At the ML-HSE06 hybrid DFT level, a neutral O vacancy in CsCaP3O9 (Pnma) (O-rich) shows an E_form of 3.91 eV.
At the ML-r2SCAN meta-GGA level, a neutral Te vacancy in Sc2InTe (P4/nmm) (Te-rich) shows an E_form of 3.67 eV.
According to ML-r2SCAN meta-GGA, a neutral vacancy on the N sublattice in zirconium titanium nitride Zr₃TiN (Cmcm, no. 63) (N-rich) has an E_form of 4.51 eV.
According to ML-r2SCAN meta-GGA, a neutral Te vacancy in Ag2HgSnTe2S2 (Fmm2) (Te-rich) has an E_form of 1.09 eV.
According to ML-r2SCAN meta-GGA, a neutral vacancy on the O sublattice in barium tin oxide Ba₄Sn₃O₁₀ (Cmce, no. 64) (O-rich) has an E_form of 4.03 eV.
According to ML-r2SCAN+rVV10, a neutral vacancy on the Se sublattice in ordered BiTe₀.₅Se₂.₅ (P2₁/m, no. 11) (Se-rich) has an E_form of 0.79 eV.
According to ML-r2SCAN meta-GGA, a neutral vacancy on the Cu sublattice in Pd₅CuBe₃ intermetallic (I4mm, no. 107) (Cu-rich) has an E_form of 1.15 eV.
At the ML-r2SCAN meta-GGA level, a neutral Si vacancy in Np3Sb2Si3 (P-62c) (Si-rich) shows an E_form of 1.38 eV.
According to ML-r2SCAN+rVV10, a neutral vacancy on the Cu sublattice in SnMgCu₂TeSe₃ (Cm, no. 8) (Cu-rich) has an E_form of 0.30 eV.
According to ML-r2SCAN meta-GGA, a neutral Te vacancy in Cu3HfTe4 (P-43m) (Te-rich) has an E_form of 2.48 eV.
At the ML-HSE06 hybrid DFT level, a neutral O vacancy in TlNbReO6 (P4122) (O-rich) shows an E_form of 3.51 eV.
According to ML-r2SCAN+rVV10, a neutral vacancy on the Se sublattice in lanthanum scandium selenide La₃ScSe₆ (Cmc2₁, no. 36) (Se-rich) has an E_form of 4.19 eV.
According to ML-r2SCAN meta-GGA, a neutral Rh vacancy in Ba3ScRhO6 (R-3c) (Rh-rich) has an E_form of 3.24 eV.
At the ML-r2SCAN meta-GGA level, a neutral vacancy on the O sublattice in Sc₂SrSi₃O₁₀ (P2₁/m, no. 11) (O-rich) shows an E_form of 5.81 eV.
At the ML-r2SCAN+rVV10 level, a neutral Ba vacancy in Ba4As2P (I-42d) (Ba-rich) shows an E_form of 3.98 eV.
According to ML-r2SCAN meta-GGA, a neutral vacancy on the Mo sublattice in molybdenum osmium silicide Mo₁₁OsSi₂₄ (P1, no. 1) (Mo-rich) has an E_form of 2.65 eV.
According to ML-HSE06 hybrid DFT, a neutral vacancy on the O sublattice in BiBO₃ (P3₁21, no. 152) (O-rich) has an E_form of 4.66 eV.
At the ML-r2SCAN+rVV10 level, a neutral vacancy on the O sublattice in RuYC₄O₃F₈ (P2₁/c, no. 14) (O-rich) shows an E_form of 4.42 eV.
According to ML-r2SCAN meta-GGA, a neutral vacancy on the O sublattice in lutetium nickel oxide Lu₂NiO₅ (P4₂/mbc, no. 135) (O-rich) has an E_form of 1.09 eV.
At the ML-r2SCAN meta-GGA level, a neutral vacancy on the Zn sublattice in calcium zinc oxide Ca₁₅ZnO₁₆ (P4/mmm, no. 123) (Zn-rich) shows an E_form of 4.91 eV.
At the ML-r2SCAN+rVV10 level, a neutral vacancy on the I sublattice in scandium iodide ScI₃ (P2₁/c, no. 14) (I-rich) shows an E_form of 2.75 eV.
At the ML-r2SCAN meta-GGA level, a neutral Ag vacancy in Sr2AgTe3 (Fmmm) (Ag-rich) shows an E_form of 0.62 eV.
At the ML-r2SCAN+rVV10 level, a neutral vacancy on the In sublattice in rubidium indium sulfide Rb₆InS₄ (P6₃mc, no. 186) (In-rich) shows an E_form of 0.73 eV.
At the ML-r2SCAN+rVV10 level, a neutral Ac vacancy in NaAcS2 (R-3m) (Ac-rich) shows an E_form of 9.52 eV.